- AlV3CuTe2O14 (#14): ML-r2SCAN + spin-orbit coupling conduction-electron spin splitting 0.0 meV
- Cd9Re4Sb3W2I27 (Pm): ML-r2SCAN + spin-orbit coupling conduction-electron spin splitting 2.0 meV
- MoSbOH9 (#14): ML-r2SCAN + spin-orbit coupling conduction-electron spin splitting 0.0 meV
- Ba6Th2Te7Se7 (#44): ML-r2SCAN + spin-orbit coupling conduction-electron spin splitting 0.2 meV
- C10H18Mo2O7Zn (#2): ML-r2SCAN + spin-orbit coupling conduction-electron spin splitting 0.0 meV
- H10N4OF2 (#73): ML-r2SCAN + spin-orbit coupling conduction-electron spin splitting 0.0 meV
- Na3Ba2VO6 (#12): ML-r2SCAN + spin-orbit coupling conduction-electron spin splitting 0.0 meV
- Na3GaCl6 (#1): ML-r2SCAN + spin-orbit coupling conduction-electron spin splitting 0.0 meV
- K3RhO3 (#148): ML-r2SCAN + spin-orbit coupling conduction-electron spin splitting 0.0 meV
- potassium perrhenate (KReO4) (#141): ML-r2SCAN + spin-orbit coupling conduction-electron spin splitting 0.0 meV
- Be5OS4 (#2): ML-r2SCAN + spin-orbit coupling conduction-electron spin splitting 0.0 meV
- FrEuPS4 (#11): ML-r2SCAN + spin-orbit coupling conduction-electron spin splitting 0.0 meV